ML-r2SCAN+rVV10 gives the Ba-La-Pd-Pt compound BaLaPdPt (space group Pmmn) a V/N of 28 Å³/atom.

ML-hybrid DFT (HSE06) gives Sr<sub>3</sub>C<sub>2</sub>O<sub>6</sub> (space group R-3c) a V/N of 14 Å³/atom.

ML-hybrid DFT (HSE06) predicts that Bi<sub>2</sub>Te<sub>3</sub>Ge<sub>10</sub> (space group C2/c) has a V/N of 27 Å³/atom.

ML-r2SCAN+rVV10 predicts that In7N5Se3 (space group Cc) has a V/N of 20 Å³/atom.

ML-DFT (r2SCAN) predicts that the neodymium zinc oxide Nd<sub>3</sub>ZnO (space group Pm-3m) has a V/N of 24 Å³/atom.

ML-DFT (r2SCAN) gives Pd8In2Sn (space group C2/m) a V/N of 16 Å³/atom.

ML-r2SCAN+rVV10 predicts that AuMg<sub>3</sub>CrP<sub>3</sub>O<sub>12</sub> (space group Imma) has a V/N of 11 Å³/atom.

ML-DFT (r2SCAN) gives the lanthanum manganese gallium germanide La<sub>2</sub>MnGa<sub>2</sub>Ge<sub>4</sub> (space group I4/mmm) a V/N of 21 Å³/atom.